Estimates for ideal, clean interfaces

compound & theory & remark & result \\
\hline
Sc$_{2}$C (0001) deposited on Y$_{5}$Si$_{3}$ (10-10) & ML-predicted r²SCAN+rVV10 & - & ideal work of separation (W$_{sep}$) 2.57 J m⁻² \\
Nb$_{5}$Si$_{3}$ (100) deposited on KAlF$_{4}$ (001) & ML-predicted r²SCAN+rVV10 & this method failed a lab check: work of separation & ideal work of separation (W$_{sep}$) 0.53 J m⁻² \\
Cd (0001)/AlF$_{3}$ (11−20) stack & ML-predicted r²SCAN+rVV10 & this method failed a lab check: a work of adhesion's change between two substrates & separation work 0.25 J m⁻² \\
Cu (100) deposited on Be (0001) & ML-predicted r²SCAN+rVV10 & - & ideal work of separation (W$_{sep}$) 3.38 J m⁻² \\
WC (11-20) deposited on CdAs$_{2}$O$_{6}$ (10-12) & ML-predicted r²SCAN+rVV10 & this method failed a lab check: work of separation & ideal work of separation (W$_{sep}$) 2.27 J m⁻² \\
Ti$_{3}$InN (100) deposited on Tc (10-10) & ML-predicted r²SCAN+rVV10 & - & ideal work of separation (W$_{sep}$) 4.39 J m⁻² \\
P4/nmm LaCuOS(102) on R-3m SmSI(0001) & ML-predicted r²SCAN+rVV10 & - & ideal work of separation (W$_{sep}$) 0.36 J m⁻² \\
FeB (110) deposited on Ni$_{3}$Sn$_{4}$ (001) & ML-predicted r²SCAN+rVV10 & - & ideal work of separation (W$_{sep}$) 2.81 J m⁻² \\